# Learned estimates of DFT results for real and hypothetical materials (not simulated directly)

Calculations on a-Ta₀.₅₂Si₀.₄₈O₁.₂₃N₀.₆₉ with an ML model of a learned potential yield a ρ_mass of 5.4 g/cc.
Calculations on a-Ge₄₂Te₅₈ (at.%) with an ML model of a learned potential yield a ρ_mass of 5.4 g/cc.
Calculations on a-Ge₂₆As₁₁S₆₃ (at.%) with an ML model of a learned potential yield a ρ_mass of 2.7 g/cc.
With an ML model of a learned potential, we obtain for a-La₀.₆₈Si₀.₃₂O₁.₄₇N₀.₁₃ a ρ_mass of 5.3 g/cc.
Calculations on a-Ga₃Si₂₄S₇₃ (at.%) with an ML model of a learned potential yield a ρ_mass of 1.8 g/cc.
Calculations on a-TiO₂–GeO₂ (51 mol% TiO₂, 49 mol% GeO₂) with an ML model of a learned potential yield a ρ_mass of 3.8 g/cc.
Calculations on a-Ge₃₀Si₁₈As₇Te₆S₃₉ (at.%) with an ML model of a learned potential yield a ρ_mass of 3.1 g/cc.
With an ML model of a learned potential, we obtain for a-Si₀.₃₉Mg₀.₃₇Sr₀.₂₄O₁.₁₉N₀.₁₃ a ρ_mass of 3.3 g/cc.
Calculations on a-(SiO₂)₀.₄₅₅(Al₂O₃)₀.₁₉₈(MgO)₀.₃₄₇ with an ML model of a learned potential yield a ρ_mass of 2.6 g/cc.
With an ML model of a learned potential, we obtain for a-(SiO₂)₀.₇₉₅(Al₂O₃)₀.₁₆₃(Y₂O₃)₀.₀₄₂ a ρ_mass of 2.5 g/cc.
Calculations on a-Si₀.₉₅Ti₀.₀₅O₁.₂₆N₀.₄₉ with an ML model of a learned potential yield a ρ_mass of 2.5 g/cc.
With an ML model of a learned potential, we obtain for a-(Al₂O₃)₀.₃₁(Y₂O₃)₀.₂₆₇(SiO₂)₀.₂₇₆(La₂O₃)₀.₁₄₇ a ρ_mass of 4.3 g/cc.
With an ML model of a learned potential, we obtain for a-Al₀.₆₄Ta₀.₃₆O₁.₀₉N₀.₅₁ a ρ_mass of 5.3 g/cc.
With an ML model of a learned potential, we obtain for amorphous Ta31Sr30Al23Si16 oxide a ρ_mass of 5.0 g/cc.
Calculations on amorphous As34S9Se57 with an ML model of a learned potential yield a ρ_mass of 4.0 g/cc.
Calculations on a-Ge₁₅Se₁₃S₇₂ (at.%) with an ML model of a learned potential yield a ρ_mass of 2.5 g/cc.
Calculations on a-Si₀.₅₃Ta₀.₄₇O₁.₆N₀.₄₂ with an ML model of a learned potential yield a ρ_mass of 4.8 g/cc.
With an ML model of a learned potential, we obtain for a-(SiO₂)₀.₇₀₄(Y₂O₃)₀.₂₅₈(TiO₂)₀.₀₃₈ a ρ_mass of 3.5 g/cc.
Calculations on a-Si₅₅Te₄₅ (at.%) with an ML model of a learned potential yield a ρ_mass of 4.0 g/cc.
With an ML model of a learned potential, we obtain for a-Ga₁₁Si₄₇Te₁₈S₂₄ (at.%) a ρ_mass of 3.4 g/cc.
With an ML model of a learned potential, we obtain for a-Mg₀.₆₇Al₀.₂₂Ta₀.₁₁O₀.₆₉N₀.₃₉ a ρ_mass of 3.9 g/cc.
With an ML model of a learned potential, we obtain for a-Ge₉As₂₅S₆₆ (at.%) a ρ_mass of 2.7 g/cc.
With an ML model of a learned potential, we obtain for a-Ga₁₉Te₈₁ (at.%) a ρ_mass of 5.5 g/cc.
With an ML model of a learned potential, we obtain for a-Si₀.₄₇Ta₀.₃₆Ti₀.₁₃Y₀.₀₄O₁.₆₅N₀.₃₄ a ρ_mass of 4.6 g/cc.